None of the values below was calculated or measured; each is a machine-learned estimate of what the named method would yield. Some random noise has been added.

For the complex formed when Al at an interstitial site joins a complex of one vacancy and four Zn on adjoining lattice sites in diamond cubic Si (Fd-3m), the interstitial binding energy (relative to the existing neutral cluster and a distant neutral interstitial, positive if bound) expected from ML-estimated HSE06 hybrid DFT is 3.2 eV.
With the ML-estimated HSE06 hybrid DFT functional, the binding energy (positive if they attract) (between neutral defects) for the complex formed by an interstitial N atom and a vanadium substitutional in Si works out to 2.7 eV.
The ML-estimated HSE06 hybrid DFT data give the binding energy of the complex (energy cost of separating the pair) for neutral pair from neutral constituents for Hf on Si's site next to vanadium on Si's site in zinc-blende SiGe (F-43m, an ordered alloy) as 0.1 eV.
The complex binding energy for neutral pair from neutral constituents (positive if bound) for a substitutional platinum dopant adjacent to a substitutional sulfur dopant (Pt$_{\mathrm{Ge}}$–S$_{\mathrm{Ge}}$) in α-Ge, according to ML-estimated HSE06 hybrid DFT, is 1.7 eV.
Going by ML-estimated HSE06 hybrid DFT, the capture energy (drop in energy on adding one neutral interstitial to the neutral cluster) for one Au atom in an interstitial position attached to the dopant-decorated vacancy Te3V in α-Ge should be 2.1 eV.
The ML-estimated HSE06 hybrid DFT result for the binding energy of the complex for neutral pair from neutral constituents (> 0 is attractive) of the Sb-Li pair (Sb<sub>Si</sub>–Li<sub>i</sub>) in zinc-blende SiGe (alloy with ordered site occupancy) is 0.4 eV.
Based on ML-estimated HSE06 hybrid DFT, the full dissociation energy (cost of separating the cluster into a vacancy and individual dopants, all neutral) for a vacancy with three Te and one Si on neighbouring lattice sites in α-Ge is estimated at 6.9 eV.
For the incremental binding energy (separate cluster and interstitial minus the combined complex, all neutral) of a single Sc interstitial added to the dopant-decorated vacancy AlV in diamond cubic silicon, ML-estimated HSE06 hybrid DFT yields 2.49 eV.
The ML-estimated HSE06 hybrid DFT prediction for the complex binding energy (neutral pair from neutral constituents, positive = bound) of a pair made of a Ru interstitial and a Fe interstitial in zinc blende Si0.5Ge0.5 (an ordered alloy) is 0.9 eV.
If ML-estimated HSE06 hybrid DFT is used for a vacancy with two As and one Mg on neighbouring lattice sites in diamond cubic Si (Fd-3m) (remark: all defects neutral), the resulting total binding energy is about 6.3 eV.
With the ML-estimated HSE06 hybrid DFT functional, the binding energy (positive if they attract) (between neutral defects) for interstitial C next to interstitial C in diamond-cubic Ge (Fd-3m) works out to about 3.20 eV.
For the incremental binding energy (separate cluster and interstitial minus the combined complex, all neutral) of an interstitial H atom added to the vacancy-dopant cluster Te2V in diamond-cubic Ge (Fd-3m), ML-estimated HSE06 hybrid DFT yields 1.8 eV.
The ML-estimated HSE06 hybrid DFT prediction for the binding energy E_b for neutral defects (energy released on pairing) of the Li_Ge–Sr_Ge complex in diamond-cubic Ge (Fd3̄m) is 2.4 eV.
In ML-estimated HSE06 hybrid DFT, the E_b (positive if bound) for neutral pair from neutral constituents associated with the Ptᵢ-Zrᵢ associate in zinc-blende Si₀.₅Ge₀.₅ (an ordered alloy) is 1.2 eV.
Result for substitutional Ti paired with substitutional Na in diamond-cubic Ge, ML-estimated HSE06 hybrid DFT level, association energy (neutral pair from neutral constituents, positive = bound): about 1.9 eV.
Q: What is the ML-estimated HSE06 hybrid DFT binding energy Eb (neutral defects, energy released on pairing) for the Nbᵢ-In_{Si} complex in Si? A: about 1.52 eV.
Method: ML-estimated HSE06 hybrid DFT; property: complex binding energy for neutral pair from neutral constituents (positive = bound); structure: Ni on Ge's site next to Sb on Ge's site in diamond-cubic Ge (Fd-3m); value: 1.5 eV.
